Machine-learning estimates, not calculations

Within estimated HSE06, a complex of one Ag atom in place of a host C atom and a single Sn atom replacing C at nearest-neighbour separation in 3C-SiC (F-43m) is found to have a pair binding energy at total charge -2 of 0.49 eV.

A nearest-neighbor pair of Si replacing a Hf atom and K replacing a Hf atom in monoclinic HfO2 was studied in ML-predicted HSE06, where its neutral-state association energy equals 2 eV.